orthorhombic zinc orthostannate (010) [spinel (110)]/orthorhombic barium metaplumbate (121)
functional: ML-r²SCAN+rVV10 with HSE06 band edges
barrier height for electrons going from BaPbO3 to Zn2SnO4: 2.01 eV

orthorhombic molybdenum trioxide (100)/cubic silicon(100)
functional: ML-r²SCAN+rVV10 with HSE06 band edges
barrier height for electrons going from Si to MoO3: -0.22 eV

Pbcm CaNb2O4(010) on P63/mmc BaAgP(10-10)
functional: ML-r²SCAN+rVV10 with HSE06 band edges
barrier height for electrons going from BaAgP to CaNb2O4: 1.63 eV

tetragonal lanthanum oxychloride (001)/monoclinic niobium pentoxide (100)
functional: ML-r²SCAN+rVV10 with HSE06 band edges
barrier height for electrons going from Nb2O5 to LaOCl: 2.13 eV

tetragonal barium tungstate (001)/monoclinic Y2MoO6(100)
functional: ML-r²SCAN+rVV10 with HSE06 band edges
barrier height for electrons going from Y2MoO6 to BaWO4: 1.77 eV

cubic cadmium sulfide (100)/cubic SiC2N4(110)
functional: ML-r²SCAN+rVV10 with HSE06 band edges
barrier height for electrons going from SiC2N4 to CdS: -2.64 eV

cubic calcium pyroniobate (110)/rhombohedral RbHoSe2(11-20), coincidence cell 2
functional: ML-r²SCAN+rVV10 with HSE06 band edges
remark: 4f levels left out
barrier height for electrons going from RbHoSe2 to Ca2Nb2O7: -1.24 eV

hexagonal molybdenum ditelluride (0001)/cubic beryllium selenide (110), coincidence cell 2
functional: ML-r²SCAN+rVV10 with HSE06 band edges
barrier height for electrons going from BeSe to MoTe2: -0.76 eV

orthorhombic barium zinc fluoride (010)/rhombohedral copper gallium oxide (01-12)
functional: ML-r²SCAN+rVV10 with HSE06 band edges
barrier height for electrons going from CuGaO2 to BaZnF4: 0.57 eV

rhombohedral RbErO2(10-14)/rhombohedral alumina(11-23)
functional: ML-r²SCAN+rVV10 with HSE06 band edges
remark: 4f levels left out
barrier height for electrons going from Al2O3 to RbErO2: -2.44 eV

cubic boron phosphide (100)/orthorhombic germanium selenide (100)
functional: ML-r²SCAN+rVV10 with HSE06 band edges
barrier height for electrons going from GeSe to BP: 0.62 eV

tetragonal zinc gallium selenide (100)/silicon carbide (110) (F-43m)
functional: ML-r²SCAN+rVV10 with HSE06 band edges
barrier height for electrons going from SiC to ZnGa2Se4: 0.70 eV

hexagonal zinc oxide (11-20)/orthorhombic bismuth niobate (010)
functional: ML-r²SCAN+rVV10 with HSE06 band edges
barrier height for electrons going from BiNbO4 to ZnO: -1.14 eV

P3121 AlPO4(0001) on P63/mmc WSe2(0001)
functional: ML-r²SCAN+rVV10 with HSE06 band edges
barrier height for electrons going from WSe2 to AlPO4: 2.99 eV

P-4m2 AlInAs2(001) [zincblende (100)] on F-43m BP(110)
functional: ML-r²SCAN+rVV10 with HSE06 band edges
barrier height for electrons going from BP to AlInAs2: -0.32 eV

cubic zirconia(111)/cubic zinc sulfide (100)
functional: ML-r²SCAN+rVV10 with HSE06 band edges
barrier height for electrons going from ZnS to ZrO2: -0.49 eV

Fm-3m BaF2(110) on I-42d MgSiAs2(110)
functional: ML-r²SCAN+rVV10 with HSE06 band edges
barrier height for electrons going from MgSiAs2 to BaF2: 1.87 eV

P21/c LaVO4(010) on P21/c LaTaO4(001), fit 2
functional: ML-r²SCAN+rVV10 with HSE06 band edges
barrier height for electrons going from LaTaO4 to LaVO4: -0.75 eV

Fm-3m LiI(110) on Pnma LaScO3(001)
functional: ML-r²SCAN+rVV10 with HSE06 band edges
barrier height for electrons going from LaScO3 to LiI: 0.00 eV

orthorhombic CsS(011)/monoclinic yttrium disilicate (110)
functional: ML-r²SCAN+rVV10 with HSE06 band edges
barrier height for electrons going from Y2Si2O7 to CsS: -1.11 eV

rhombohedral cadmium chloride (0001)/monoclinic zinc diarsenide (010)
functional: ML-r²SCAN+rVV10 with HSE06 band edges
barrier height for electrons going from ZnAs2 to CdCl2: 0.10 eV

cubic magnesium aluminate (111)/cubic germanium(100)
functional: ML-r²SCAN+rVV10 with HSE06 band edges
barrier height for electrons going from Ge to MgAl2O4: 2.83 eV

orthorhombic ScAlN2(010) [wurtzite (10-10)]/cubic zinc chromite (110), coincidence cell 2
functional: ML-r²SCAN+rVV10 with HSE06 band edges
barrier height for electrons going from ZnCr2O4 to ScAlN2: 0.50 eV

triclinic magnesium pyrovanadate (001)/cubic magnesium ditelluride (110)
functional: ML-r²SCAN+rVV10 with HSE06 band edges
barrier height for electrons going from MgTe2 to Mg2V2O7: -1.05 eV